These calculated values have been blurred a little, so none is exact

We ran approximate r2SCAN on the interstitial Be atom in the +2 charge state in β-Ga2O3 and found that its kinetic barrier to long-range diffusion (along [0 1 0]) is 0.63 eV.
We ran approximate r2SCAN on Ru migration by the interstitial mechanism in LiTaO3 (R3c) (rhombohedral, charge +4, unpaired electrons: 2) (remark: In r2SCAN the search met a form with two or more host atoms on other elements' sites, 1.9 eV under the path's top) and found that its rate-limiting migration barrier (in all three dimensions) is 3.41 eV.
We ran approximate HSE06 on interstitial In in the +1 charge state in GaN (P63mc) (wurtzite) (remark: In r2SCAN a form with the displaced host atom further from the guest, or the host further rearranged, lies up to 0.2 eV below the lowest compact form) and found that its migration barrier (within the (0 0 1) plane) is 2.33 eV.
We ran approximate r2SCAN on Co on interstitial sites carrying total charge 0 in zinc-blende GaP (unpaired electrons: 1) (remark: The search reached its limit of time before it had tried every likely hop, so a lower path is likelier than usual) and found that its long-range migration barrier (in all three dimensions) is 0.01 eV.
We ran approximate r2SCAN on the -1 state of interstitial N atoms in CaF2 (Fm-3m) (fluorite-type, unpaired electrons: 2) and found that its migration barrier (in all three dimensions) is 0.98 eV.
We ran approximate r2SCAN on interstitial W, q = 0 in Si (Fd-3m) (diamond-cubic) (remark: At the highest saddle the closed shell isn't the lowest electronic state; If the spin changes on the way, to 2 unpaired electrons, the barrier in r2SCAN could be as low as 2.33 eV; If the spin changes on the way, to 2 unpaired electrons, the barrier in HSE06 could be as low as 2.27 eV; If the spin changes on the way, to 4 unpaired electrons, the barrier in r2SCAN in the smaller cell could be as low as 2.49 eV) and found that its diffusion barrier (in all three dimensions) is 2.95 eV.
When Ge_Cu–V_Cu pair in fcc Cu is calculated with approximate r2SCAN, the kinetic barrier to long-range diffusion (in all three dimensions) is 0.87 eV.